Crystal, Space group, System, Theory, Remark, Result
ZnAl2SiN4, No. 82, -, ML-DFT (r2SCAN), without LO-TO splitting, highest Γ-point phonon frequency 838 cm⁻¹
In, No. 139, As at infinite dilution, ML-DFT (r2SCAN), -, solution energy referenced to the solute's elemental chemical potential 0.44 eV
"NaTaO3/KNbO3 interface, pseudomorphic on Ba0.5Pb0.5TiO3(001)", -, -, an ML model of a dielectric-dependent hybrid + SOC, this method failed a lab check, VBO (first layer relative to the second layer) -0.21 eV
CuGaTeS, No. 9, Pm-on-Cu substitution (Pm_{Cu}), ML-DD-RSH-CAM, further charges may be stable; 4f levels left out, (+1/0) CTL above the VBM 1.47 eV
Y impurity in Ni at T = 450 K, -, -, ML-DFT (r2SCAN), -, ΔG_seg at grain boundaries -1.70 eV
HgGaAlGeP4 (010), No. 4, -, ML-DFT (r2SCAN), -, surface energy γ 0.68 J/m2
Al2BiSb, I-42d, -, ML-DFT (r2SCAN), -, predicted band gap E_g 1.10 eV
C22H20CuN4O6, No. 2, -, ML-r2SCAN+rVV10, -, hole effective mass m_p* 18.2 mₑ
3C-SiC covered by amorphous Ta2O5, -, -, ML-r2SCAN with hybrid band edges, a learned potential made the glass; this method failed a lab check, electron barrier height 1.32 eV
"Zn0.4375Cd0.5625Se/Al0.6875Ga0.3125As0.6875P0.3125 interface, pseudomorphic on Zn0.5Cd0.5Se(001)", -, -, ML-HSE06 + SOC, this method failed a lab check, VBO (first layer relative to the second layer) -0.59 eV
a-SiO2/a-HfO2 (oxide layer: 75% Ac + 25% Th), -, -, ML-DFT (r2SCAN), a learned potential made the glass; this method failed a lab check; the HfO2 is largely crystalline, change in threshold voltage -0.552 V
Ir (111) bonded to TiAl-terminated Ti3AlC (001), -, -, ML-r2SCAN+rVV10, this method failed a lab check, ideal work of separation 4.90 J/m2
Ta(N3)3 (010), No. 2, -, ML-r2SCAN+rVV10, -, ionization potential 7.17 eV
GaS monolayer/CoSi2 (110) interface, -, -, ML-r2SCAN+rVV10 with HSE06 band edges, this method failed a lab check, electron Schottky barrier 0.76 eV
"NiW on top of amorphous HfO2, interfacial oxygen 4.5 nm⁻²", -, -, ML-DFT (r2SCAN), a learned potential made the glass; this method failed a lab check, EWF 4.57 eV
CuNi2SeS2, No. 36, -, ML-hybrid DFT (HSE06), -, predicted band gap E_g 0.00 eV
VRh3 in contact with Ga2AsP (110), -, -, ML-r2SCAN with HSE06 band edges, this method failed a lab check, electron Schottky barrier 1.05 eV
BaSr15O16, No. 229, -, ML-r2SCAN+rVV10, -, formation energy -3.02 eV/atom
"β-Al1.5Ga0.5O3/β-Al0.75Ga1.25O3 interface, pseudomorphic on β-Ga2O3(001)", -, -, an ML model of a dielectric-dependent hybrid + SOC, this method failed a lab check, VBO (first layer relative to the second layer) -0.22 eV
Y3Zn3Cu2Rh4, No. 160, -, ML-DFT (r2SCAN), -, predicted band gap E_g 0.00 eV
WC (10-10) on top of ZrSe3 (001), -, -, ML-r2SCAN+rVV10 with HSE06 band edges, this method failed a lab check, electron Schottky barrier 0.39 eV
Sc3CoGa2Zn9, No. 123, -, ML-DFT (r2SCAN), -, bulk modulus B 94 GPa
Gd4O4(BO3)Cl, P21/c, "neutral O vacancy, O-rich", ML-DFT (r2SCAN), -, ΔE_f 6.36 eV
Ga2TeSe4, I4/m, -, ML-r2SCAN+rVV10, -, formation energy -0.51 eV/atom
"amorphous niobium silicon tantalum oxide (Si/(Nb+Si+Ta) = 0.26, Ta/(Nb+Si+Ta) = 0.26)", -, -, ML-r2SCAN+rVV10, a learned potential made the glass, mass per unit volume 4.48 g/cc
AsS2 (2L), -, -, ML-r2SCAN+rVV10, this method failed a lab check, W_sep 0.286 J/m2
Ba2CrTe3, No. 62, -, ML-r2SCAN+rVV10, -, bulk modulus B 32.9 GPa
NaF (100)/ScVO4 (110), -, -, ML-r2SCAN+rVV10, this method failed a lab check, ideal work of separation 0.51 J/m2
Cu2GeTe3 (010) on top of AgGaTe2 (110), -, -, ML-r2SCAN+rVV10 with HSE06 band edges, this method failed a lab check, electron Schottky barrier 0.65 eV
"Ba0.5Sr0.5TiO3/KTaO3 interface, pseudomorphic on SrTiO3(001)", -, -, an ML model of a dielectric-dependent hybrid + SOC, this method failed a lab check, VBO (first layer relative to the second layer) 0.54 eV
Ge4B2SbP, No. 122, -, ML-DFT (r2SCAN), -, electron band mass 0.30 mₑ
Ag3Cr4O12, No. 148, -, ML-r2SCAN+U, -, predicted band gap E_g 0.00 eV